However they are worded, all statements below give machine-learned estimates of the named method's results, not calculations or measurements. Some random noise has been added.

Note on the Fe(110)/bixbyite-type Sc2O3(110) interface with 7.3 atoms/nm² of Cl (remark: not checked against measurements): relaxed separation work with surrogate r2SCAN is 0.07 J/m².
Entry for the first-neighbour pair formed by interstitial O and substitutional Co on the In site in InGaAs2 (P-4m2): surrogate HSE06 binding energy (energy released when two neutral defects form a neutral pair) = 0.44 eV.
The surrogate r2SCAN+rVV10 value of the film-substrate work of separation (including relaxation, with the impurity remaining on the surface where it is more stable) for the Zn(0001)/C-ended WC(0001) (tungsten carbide structure) junction incorporating 9.8 F atoms per square nanometre (remark: this method has passed no lab check, and failed one on pairs that react) is 2.4 J/m².
When Al occupying one Ge site at the interface of TiSi on Ge(110) (remark: an idealized interface) is treated with surrogate r2SCAN, the minimum segregation energy (interface minus semiconductor interior, at the most favourable site) is about -0.6 eV.
The predicted pair binding energy (energy of the isolated neutral defects minus that of the neutral pair) for a defect pair in Si with Li at an interstitial site next to one Sc atom in place of a host Si atom, using surrogate HSE06, is about 1.2 eV.
The surrogate HSE06 prediction for the association energy (energy released on pairing, with all species neutral) of the Ca-on-Ge substitution and an interstitial Au atom in adjacent positions in the germanium lattice is 2.52 eV.
Modelling the B interstitial at the junction of PtSi and SiGe(110) (remark: an idealized interface) with surrogate r2SCAN, one finds that the segregation energy is -3.4 eV.
The pair dissociation energy (energy needed to split the neutral pair into isolated neutral defects) for an interstitial W atom and the Y_Ti substitutional defect side by side in SrTiO3, according to surrogate HSE06, is 3.53 eV.
For the segregation energy (minimum dopant energy over interface sites minus its energy within the semiconductor) of Ti at an interstitial site at the junction of Ag and Si(110) (remark: an idealized interface), surrogate r2SCAN yields -1.70 eV.
In the case of a single Pd interstitial at the interface that Si(001) forms with amorphous Al2O3 (remark: an idealized interface; a learned potential made the glass), the best-site segregation energy from surrogate r2SCAN is -0.1 eV.
Here the bulk-to-interface transfer energy (dopant energy at the best interface site minus that in the semiconductor) for a single Cu interstitial where Sc meets SiGe(001) (remark: an idealized interface) is given by surrogate r2SCAN as -0.9 eV.
Evaluating the solute segregation energy (energy with the dopant at its preferred interface site less that with it in the semiconductor) for an interface between HfGe2 (C49) and Si(110) containing Sb on the Si sublattice (remark: an idealized interface) with surrogate r2SCAN gives about -1.3 eV.
